{"compound": "F-43m AlAs(110) on Fm-3m CaTe(100)", "method": "ML-r2SCAN+rVV10 with HSE06 band edges", "valence offset (film less substrate) [eV]": -0.3}
{"compound": "orthorhombic SrLa2O4", "space_group": "Pnma", "method": "ML-r2SCAN", "electronic permittivity by r2SCAN": 4.1}
{"compound": "film of Al (001) on scheelite-type SrMoO4 (112)", "method": "ML-r2SCAN+rVV10 with HSE06 band edges", "electron barrier [eV]": 0.6}
{"compound": "trigonal KCu2ScTa2Se6", "space_group": "P-3", "method": "ML-HSE06", "static dielectric constant": 16}